Approximate values: calculated results with some random noise added.

This section concerns the beryllium-magnesium pair (Be_Si–Mg_Si) in 4H-silicon carbide, whose binding energy (positive if they attract) (between neutral defects) in approximate HSE06 is 0.9 eV.
For the migration barrier (in all three dimensions) for H_i migration in gallium arsenide (q=-1), the approximate r²SCAN value is about 1.33 eV.
Modelling the nitrogen-silicon pair (N_O–Si_Al) in theta-alumina with approximate HSE06, one finds that the binding energy (positive if they attract) (between neutral defects) is about 5.13 eV.
This section concerns largely disordered PdY/a-HfSiO4, with 7 O/nm² at the interface (remark: a learned potential made the glass), whose unrelaxed work of separation in approximate r²SCAN is about 2.62 J/m².
Going by approximate r²SCAN+rVV10 with HSE06 band edges, the electron barrier for P4/mbm Hf3Ge2(100) on I-42m NiSi3P4(100) (remark: this method failed a lab check: a barrier's change between two metals on one substrate) should be about 0.62 eV.
Property: segregation energy from the bulk; system: the boron impurity in a cavity of the amorphous Ti0.50(Si,Ge)0.50 overlayer at its contact with the Si0.5Ge0.5 substrate (site 2, neighbouring 3 Ti, 2 Ge and 4 Si, sample 16); approximate r²SCAN (VASP, relaxed) value: about -0.01 eV.
The electron barrier for ZrN on a SiGe(001) substrate (remark: this method failed its lab check), according to approximate r²SCAN with HSE06 band edges, is about 1.23 eV.
For Fe_i migration in zinc blende boron nitride (q=+2) (remark: At the highest saddle the closed shell isn't the lowest electronic state), the approximate r²SCAN migration barrier (in all three dimensions) is about 3.24 eV.
With approximate r²SCAN, the segregation energy at the deepest site for the Pt host with I solute at T = 450 K is about -1.6 eV.
Entry for the silver-nitrogen pair (Ag_Zn–N_O) in zinc oxide: approximate PBE0 binding energy (positive if they attract) (Ag_Zn(0) + N_O(0) → Ag_Zn–N_O(0)) = about 0.44 eV.
The approximate r²SCAN result for the lowest energy found relative to the nearest pair (charge +1, 4.28 Å apart) of Mg on In's site next to a vacancy of O in bixbyite In2O3 (Ia-3) is about 0.54 eV.
